Calculated results with some random noise added

According to approximate HSE06, the Ti_Si-V_Si pair in β-Si3N4 (remark: Ti_Si–v_Si(0) can rearrange into a lower defect; the host may rearrange around Ti_Si–v_Si(0); Ti_Si–v_Si can rearrange into a lower defect; v_Si can rearrange into a lower defect) has a binding energy (positive if they attract) (Fermi level at the valence band's top) of 0.81 eV.
At the approximate r2SCAN level, Ge migration by the interstitial mechanism in InGaZnO4 (space group P2/m) (ordered crystalline, charge +2) shows a migration barrier (along [0 1 0]) of 1.92 eV.
According to approximate HSE06, migration of interstitial Mn in BAs (space group F-43m) (zinc-blende, charge 0, unpaired electrons: 3) has a long-range migration barrier (in all three dimensions) of 1.79 eV.
At the approximate r2SCAN level, interstitially diffusing P, q = +5 in bixbyite In2O3 (remark: r2SCAN's barrier changed by -0.57 eV from the smaller supercell to the larger, so it may not be converged in the cell's size) shows a migration enthalpy (in all three dimensions) of 2.27 eV.
According to approximate HSE06, one Ba atom in place of a host Hf atom paired with an empty O lattice site at nearest-neighbour distance in monoclinic HfO2 has a -2/-3 ionization level above the VBM of 5.35 eV.
At the approximate HSE06 level, Ga on Sn's site next to a vacancy of O in rutile SnO2 shows a charge-conserving binding energy for Ga_Sn(-1) + v_O(+2) → Ga_Sn–v_O(+1) of 1.68 eV.
According to approximate HSE06, the nearest-neighbour configuration of C substituting for O and Ge substituting for Ga in β-Ga2O3 has a binding energy when E_F lies at the conduction band's bottom of 1.41 eV.
At the approximate HSE06 level, Cl on the S sublattice and the Cl-on-S substitution on neighbouring sites in bulk 2H-WS2 shows a ε(+1/0) − E_V of 1.76 eV.